Properties predicted by machine learning for real and hypothetical materials (not calculations)

With ML-HSE06, on the structure from r²SCAN, we obtain for K3Ta4O12 (space group P1) an electronic permittivity of 4.52.

Calculations on BiK₃O (space group P1) with ML-hybrid DFT (HSE06) yield an electronic permittivity of 4.66.

Calculations on ZnTa2O6 (space group P42/nmc) with ML-DFT (r2SCAN) yield an electronic permittivity by r2SCAN of 5.14.

Calculations on Ra3Mo2O9 (space group C2/c) with ML-hybrid DFT (HSE06) yield an electronic permittivity of 4.14.

Calculations on Ca12Cu4IrPt3S24 (space group C2/c) with ML-hybrid DFT (HSE06) yield an electronic permittivity of 7.59.

With ML-r²SCAN and r²SCAN+rVV10, we obtain for CdZnO2 (space group P3m1) an electronic permittivity of 5.55.

Calculations on ScSb₃F₁₈ (space group P-3c1) with ML-hybrid DFT (HSE06) yield an electronic permittivity of 2.08.

Calculations on Cu₂ZnSc₂Ge₂Te₈ (space group C2) with ML-hybrid DFT (HSE06) yield an electronic permittivity of 12.5.